ML-r2SCAN with hybrid band edges gives amorphous Nb0.5Y0.5O1.71N0.19 on GaN (remark: a learned potential made the glass; this method failed a lab check) a conduction band step from GaN to Nb0.5Y0.5O1.71N0.19 of 0.87 eV.
ML-r2SCAN with hybrid band edges predicts that amorphous Al1O1.29N0.14 on monolayer WS2 (remark: a learned potential made the glass; this method failed a lab check) has a conduction band step from WS2 to Al1O1.29N0.14 of 1.71 eV.
ML-r2SCAN with hybrid band edges predicts that a Hf0.6In0.4O1.54N0.17 gate dielectric on GaN (remark: a learned potential made the glass; this method failed a lab check) has a conduction band step from GaN to Hf0.6In0.4O1.54N0.17 of 0.09 eV.
ML-r2SCAN with hybrid band edges gives amorphous B0.9Ge0.1O1.45 on GaN (remark: a learned potential made the glass; this method failed a lab check) a conduction band step from GaN to B0.9Ge0.1O1.45 of 4.13 eV.
ML-r2SCAN with hybrid band edges gives a Hf2Nb2O9 gate dielectric on WS2 monolayer (remark: a learned potential made the glass; this method failed a lab check) a conduction band step from WS2 to Hf2Nb2O9 of 0.54 eV.
ML-r2SCAN with hybrid band edges predicts that amorphous Sc0.7Hf0.3O1.65 on GaAs (remark: a learned potential made the glass; this method failed a lab check) has a conduction band step from GaAs to Sc0.7Hf0.3O1.65 of 2.04 eV.
ML-r2SCAN with hybrid band edges predicts that a Nd2O3 gate dielectric on MoS2 monolayer (remark: a learned potential made the glass; this method failed a lab check; 4f levels left out) has a conduction band step from MoS2 to Nd2O3 of 3.40 eV.
ML-r2SCAN with hybrid band edges gives a Sm2Zn2O5 gate dielectric on 4H-SiC (remark: a learned potential made the glass; this method failed a lab check; 4f levels left out) a conduction band step from 4H-SiC to Sm2Zn2O5 of -0.92 eV.
ML-r2SCAN with hybrid band edges predicts that a Ti0.8B0.2O1.38N0.35 gate dielectric on 4H-SiC (remark: a learned potential made the glass; this method failed a lab check) has a conduction band step from 4H-SiC to Ti0.8B0.2O1.38N0.35 of -0.56 eV.
ML-r2SCAN with hybrid band edges predicts that a Sr0.8Zr0.2O1.2 gate dielectric on 4H-SiC (remark: a learned potential made the glass; this method failed a lab check) has a conduction band step from 4H-SiC to Sr0.8Zr0.2O1.2 of -0.40 eV.
ML-r2SCAN with hybrid band edges predicts that a SnTiO3 gate dielectric on GaN (remark: a learned potential made the glass; this method failed a lab check) has a conduction band step from GaN to SnTiO3 of 0.19 eV.
ML-r2SCAN with hybrid band edges predicts that a Mg2Ta2O7 gate dielectric on 4H-SiC (remark: a learned potential made the glass; this method failed a lab check) has a conduction band step from 4H-SiC to Mg2Ta2O7 of 0.54 eV.
ML-r2SCAN with hybrid band edges predicts that a Hf0.8Al0.2O1.9 gate dielectric on InP (remark: a learned potential made the glass; this method failed a lab check) has a conduction band step from InP to Hf0.8Al0.2O1.9 of 2.75 eV.
ML-r2SCAN with hybrid band edges predicts that amorphous La0.9Lu0.1O1.5 on GaN (remark: a learned potential made the glass; this method failed a lab check) has a conduction band step from GaN to La0.9Lu0.1O1.5 of 1.65 eV.
ML-r2SCAN with hybrid band edges predicts that an Y2O3 gate dielectric on InSb (remark: a learned potential made the glass; this method failed a lab check) has a conduction band step from InSb to Y2O3 of 2.93 eV.
ML-r2SCAN with hybrid band edges predicts that amorphous Si0.9Al0.1O0.43N1.01 on monolayer WS2 (remark: a learned potential made the glass; this method failed a lab check) has a conduction band step from WS2 to Si0.9Al0.1O0.43N1.01 of 1.85 eV.
ML-r2SCAN with hybrid band edges predicts that a Ti0.9Ho0.1O1.95 gate dielectric on GaN (remark: a learned potential made the glass; this method failed a lab check; 4f levels left out) has a conduction band step from GaN to Ti0.9Ho0.1O1.95 of 0.65 eV.
ML-r2SCAN with hybrid band edges predicts that a ScO0.91N0.39 gate dielectric on MoSe2 monolayer (remark: a learned potential made the glass; this method failed a lab check) has a conduction band step from MoSe2 to Sc1O0.91N0.39 of 2.02 eV.
ML-r2SCAN with hybrid band edges gives a Ca2B2O5 gate dielectric on MoS2 monolayer (remark: a learned potential made the glass; this method failed a lab check) a conduction band step from MoS2 to Ca2B2O5 of 3.63 eV.
ML-r2SCAN with hybrid band edges predicts that amorphous Y0.9Tm0.1O1.5 on 4H-SiC (remark: a learned potential made the glass; this method failed a lab check; 4f levels left out) has a conduction band step from 4H-SiC to Y0.9Tm0.1O1.5 of -0.16 eV.
ML-r2SCAN with hybrid band edges predicts that a SrHfO3 gate dielectric on GaN (remark: a learned potential made the glass; this method failed a lab check) has a conduction band step from GaN to SrHfO3 of 1.81 eV.
ML-r2SCAN with hybrid band edges predicts that amorphous Ba0.7Ga0.3O1.85 on GaN (remark: a learned potential made the glass; this method failed a lab check) has a conduction band step from GaN to Ba0.7Ga0.3O1.85 of 1.42 eV.
ML-r2SCAN with hybrid band edges gives a N0.7Al0.3O2.2 gate dielectric on Ge (remark: a learned potential made the glass; this method failed a lab check) a conduction band step from Ge to N0.7Al0.3O2.2 of 3.06 eV.
ML-r2SCAN with hybrid band edges predicts that amorphous Ti0.8Zr0.2O2 on 4H-SiC (remark: a learned potential made the glass; this method failed a lab check) has a conduction band step from 4H-SiC to Ti0.8Zr0.2O2 of -0.36 eV.